# ML estimates for possibly hypothetical materials (not calculations)

Rh(001)/C(110) (diamond type) by ML-r2SCAN+rVV10 with HSE06 band edges -> electron Schottky barrier 4.10 eV
Pb(111)/rhombohedral perovskite-type LaAlO3(11−20) by ML-r2SCAN+rVV10 with HSE06 band edges -> electron Schottky barrier 1.41 eV
Ru(0001) on TiO2(101) (anatase structure) by ML-r2SCAN+rVV10 with HSE06 band edges -> electron Schottky barrier 0.27 eV
Ir(001)/thortveitite-type Y2Si2O7(110) by ML-r2SCAN+rVV10 with HSE06 band edges -> electron Schottky barrier 2.89 eV
Mo(110)/ZrO2(210) (polar orthorhombic hafnia type) by ML-r2SCAN+rVV10 with HSE06 band edges -> electron Schottky barrier 1.58 eV
Na(110)/rutile-type SnO2(101) by ML-r2SCAN+rVV10 with HSE06 band edges -> electron Schottky barrier -0.51 eV
Na(110)/orthorhombic perovskite-type NaTaO3(001) by ML-r2SCAN+rVV10 with HSE06 band edges -> electron Schottky barrier -0.21 eV
Ca(001) on NaF(001) (rock salt structure) by ML-r2SCAN+rVV10 with HSE06 band edges -> electron Schottky barrier 1.39 eV
Os(0001)/andalusite-type Al2SiO5(001) by ML-r2SCAN+rVV10 with HSE06 band edges -> electron Schottky barrier 3.91 eV
NiAl(110)/antifluorite-type Li2O(111) by ML-r2SCAN+rVV10 with HSE06 band edges -> electron Schottky barrier 5.34 eV
Li(110) on Ta2O5(100) (B-type pentoxide structure) by ML-r2SCAN+rVV10 with HSE06 band edges -> electron Schottky barrier 0.41 eV
Au(111) on Ta3N5(110) (pseudobrookite structure) by ML-r2SCAN+rVV10 with HSE06 band edges -> electron Schottky barrier 0.63 eV